Estimated by a model fitted to DFT

Task: estimate the estimated r2SCAN+rVV10 result for Fd-3m Gd2Ti2O7(100) on P21/c TaON(100).
Answer: work of separation (WoS) 1.71 J/m2

Q: What does estimated r2SCAN+rVV10 give for Fm-3m RbF(100) on Pm-3m LaAlO3(110)?
A: The work of separation (WoS) is 0.54 J/m2.

Task: estimate the estimated r2SCAN+rVV10 result for R-3m PdCoO2(0001) on P-3m1 PtSe2(0001).
Answer: work of separation (WoS) 2.53 J/m2

Q: What does estimated r2SCAN+rVV10 give for orthorhombic Pd3S (001)/hexagonal WC (11-20)?
A: The work of separation (WoS) is 3.4 J/m2.

Q: What does estimated r2SCAN+rVV10 give for α-Ga (100)/tetragonal Bi2O2Se (101) (remark: this method failed a lab check: work of separation)?
A: The work of separation (WoS) is 0.71 J/m2.

Q: What does estimated r2SCAN+rVV10 give for the BaWO4 (001)–Ti (0001) interface (remark: this method failed a lab check: a work of adhesion's change between two substrates)?
A: The interfacial cleavage energy is 2.08 J/m2.

Task: estimate the estimated r2SCAN+rVV10 result for P21/m Ta2Se3(10-1) on F-43m BeS(110) (remark: this method failed a lab check: work of separation).
Answer: work of separation (WoS) 0.29 J/m2

Task: estimate the estimated r2SCAN+rVV10 result for the PbO (001)–V (110) interface (remark: this method failed a lab check: a work of adhesion's change between two substrates).
Answer: interfacial cleavage energy 0.88 J/m2

Q: What does estimated r2SCAN+rVV10 give for α-Ga (111)/hexagonal WN (10-12)?
A: The work of separation (WoS) is 3.32 J/m2.

Task: estimate the estimated r2SCAN+rVV10 result for orthorhombic BaBr2 (100)/cubic YN (100).
Answer: work of separation (WoS) 0.35 J/m2

Q: What does estimated r2SCAN+rVV10 give for tetragonal Ta2Ni (211)/cubic TaN (100)?
A: The work of separation (WoS) is 3.58 J/m2.

Task: estimate the estimated r2SCAN+rVV10 result for tetragonal Ni2B (101)/tetragonal Sn (110).
Answer: work of separation (WoS) 2.85 J/m2

Q: What does estimated r2SCAN+rVV10 give for tetragonal HfH2 (101)/orthorhombic AlInN2 (010) [wurtzite (10-10)] (remark: this method failed a lab check: work of separation)?
A: The work of separation (WoS) is 2.73 J/m2.

Q: What does estimated r2SCAN+rVV10 give for the ThO2 (110)–Al3Sc (111) interface (remark: this method failed a lab check: a work of adhesion's change between two substrates)?
A: The interfacial cleavage energy is 0.97 J/m2.

Task: estimate the estimated r2SCAN+rVV10 result for tetragonal Ta2Se (001)/rhombohedral LaCuO2 (11-20) (remark: this method failed a lab check: work of separation).
Answer: work of separation (WoS) 0.45 J/m2

Q: What does estimated r2SCAN+rVV10 give for marcasite-type CuSe2 (010)/monoclinic Ga4GeO8 (20-1) (remark: this method failed a lab check: work of separation)?
A: The work of separation (WoS) is 0.27 J/m2.